Learned estimates of DFT results for possibly hypothetical materials (not simulated directly).

Calculations on the (010) facet of Sc8As4S3 (#12) with ML-r2SCAN+rVV10 yield a surface energy of 0.83 J/m².